Estimates from a network trained on simulations for materials that may not exist

ML-r2SCAN+rVV10 and r2SCAN run on Mg2Al2Ga2Te2Se3S3 (P-1) finished: Eb (electron polaron) = 28 meV